Learned estimates of DFT results:

ML-r²SCAN+rVV10 with HSE06 band edges run on cubic NaCl (100)/cubic SrTiO3 (110) heterointerface, coincidence cell 2 finished: band offset VBM(film) − VBM(substrate) = -0.89 eV
ML-r²SCAN+rVV10 with HSE06 band edges run on trigonal SnS2 (0001)/α-B6O (01-12) heterointerface finished: band offset VBM(film) − VBM(substrate) = -0.12 eV
ML-r²SCAN+rVV10 with HSE06 band edges run on rhombohedral KPrS2 (0001)/trigonal SnS2 (0001) heterointerface (remark: 4f levels left out) finished: band offset VBM(film) − VBM(substrate) = 1.79 eV
ML-r²SCAN+rVV10 with HSE06 band edges run on cubic Ca3SnO (100)/tetragonal Zr3GeO8 (001) heterointerface finished: band offset VBM(film) − VBM(substrate) = 5.48 eV
ML-r²SCAN+rVV10 with HSE06 band edges run on Pm-3m Sr3BiN(110) on Cmcm MgTi2O5(001) finished: band offset VBM(film) − VBM(substrate) = 3.88 eV
ML-r²SCAN+rVV10 with HSE06 band edges run on cubic Lu2O3 (110)/cubic ZrOS (110) heterointerface finished: band offset VBM(film) − VBM(substrate) = -1.24 eV
ML-r²SCAN+rVV10 with HSE06 band edges run on perovskite SrBiO3 (10-1)/orthorhombic InS (010) heterointerface, coincidence cell 2 finished: band offset VBM(film) − VBM(substrate) = -0.21 eV
ML-r²SCAN+rVV10 with HSE06 band edges run on orthorhombic Sr2PdO3 (001)/cubic Y2Ti2O7 (110) heterointerface finished: band offset VBM(film) − VBM(substrate) = 1.76 eV
ML-r²SCAN+rVV10 with HSE06 band edges run on zinc-blende ZnTe (110)/matlockite-type PbBrF (001) heterointerface finished: band offset VBM(film) − VBM(substrate) = 2.22 eV
ML-r²SCAN+rVV10 with HSE06 band edges run on cubic InP (110)/CsCl-type TlCl (110) heterointerface finished: band offset VBM(film) − VBM(substrate) = 1.33 eV
ML-r²SCAN+rVV10 with HSE06 band edges run on cubic ScNiSb (110)/monoclinic NdSe2 (100) heterointerface (remark: 4f levels left out) finished: band offset VBM(film) − VBM(substrate) = 0.57 eV
ML-r²SCAN+rVV10 with HSE06 band edges run on cubic Mg2Ge (110)/tetragonal Ba2OTe (001) heterointerface finished: band offset VBM(film) − VBM(substrate) = 1.86 eV